Estimates for ideal, clean interfaces

ML-estimated r2SCAN+rVV10 predicts that a film of tetragonal HfH₂(112) on fcc Au(100) has a work of separation of 2.8 J/m².
ML-estimated r2SCAN+rVV10 gives P6/mmm MgB2(0001) on Immm CsS(011) (remark: this method failed a lab check: work of separation) a work of separation of 0.58 J/m².
ML-estimated r2SCAN+rVV10 gives a film of tetragonal Mo₂B(001) on fcc Al(110) a work of separation of 3.75 J/m².
ML-estimated r2SCAN+rVV10 predicts that Na(110) on BaWO4(001) (scheelite structure) (remark: this method failed a lab check: a work of adhesion's change between two substrates) has a work of separation of 0.47 J/m².
ML-estimated r2SCAN+rVV10 gives a film of tetragonal HfSiS(001) on hexagonal PdTe(0001) a work of separation of 0.96 J/m².
ML-estimated r2SCAN+rVV10 gives a film of tetragonal SrNb₄O₆(001) on rock-salt MgO(100) (remark: this method failed a lab check: work of separation) a work of separation of 1.79 J/m².
ML-estimated r2SCAN+rVV10 predicts that a film of δ-NbN(100) on orthorhombic FeP₂(101) (remark: this method failed a lab check: work of separation) has a work of separation of 2.29 J/m².
ML-estimated r2SCAN+rVV10 gives a film of orthorhombic PtSi(101) on orthorhombic Ru₂Si(100) a work of separation of 4.01 J/m².
ML-estimated r2SCAN+rVV10 predicts that a film of cubic Ni₃Ge(110) on fcc Ag(100) has a work of separation of 2.75 J/m².
ML-estimated r2SCAN+rVV10 predicts that a film of fcc Al(111) on cubic Fe(110) has a work of separation of 3.79 J/m².
ML-estimated r2SCAN+rVV10 predicts that a film of cubic NbO(110) on orthorhombic CaB₂O₄(001) (remark: this method failed a lab check: work of separation) has a work of separation of 1.19 J/m².
ML-estimated r2SCAN+rVV10 gives I4/mmm In(110) on P21/m MoTe2(001) a work of separation of 0.58 J/m².
ML-estimated r2SCAN+rVV10 gives I41/a BaMoO4(112) on P-43m Cu3NbS4(100) a work of separation of 0.68 J/m².
ML-estimated r2SCAN+rVV10 gives a film of rhombohedral PtTe(0001) on tetragonal ThOS(001) (remark: this method failed a lab check: work of separation) a work of separation of 0.35 J/m².
ML-estimated r2SCAN+rVV10 gives a film of Heusler Co₂MnGe(110) on fcc Al(110) a work of separation of 3.42 J/m².
ML-estimated r2SCAN+rVV10 gives P6/mmm YCu5(0001) on Fm-3m PbSe(100) (remark: this method failed a lab check: work of separation) a work of separation of 1.76 J/m².
ML-estimated r2SCAN+rVV10 predicts that a film of tetragonal Mo₅Si₃(101) on trigonal Ta₂C(011̄1) has a work of separation of 4.48 J/m².
ML-estimated r2SCAN+rVV10 predicts that a film of orthorhombic Nb₂B₃(010) on cubic HfRu(110) has a work of separation of 4.49 J/m².
ML-estimated r2SCAN+rVV10 gives a film of rhombohedral CaPtF₆(011̄2) on cubic Ge(110) a work of separation of 0.82 J/m².
ML-estimated r2SCAN+rVV10 gives Fm-3m K2S(110) on Fm-3m Li2Se(110) a work of separation of 0.56 J/m².
ML-estimated r2SCAN+rVV10 predicts that Fm-3m ZrO2(111) on R-3m SmSI(0001) has a work of separation of 0.18 J/m².
ML-estimated r2SCAN+rVV10 gives a film of cubic RbBr(100) on orthorhombic Ag₂BaSnS₄(001) a work of separation of 0.27 J/m².
ML-estimated r2SCAN+rVV10 gives a film of WC-type MoP(101̄1) on cubic BaSnO₃(100) (remark: this method failed a lab check: work of separation) a work of separation of 2.19 J/m².
ML-estimated r2SCAN+rVV10 gives a film of tetragonal TiAl(110) on tetragonal Si₃Ge(112) [diamond structure (110)] (remark: this method failed a lab check: work of separation) a work of separation of 2.69 J/m².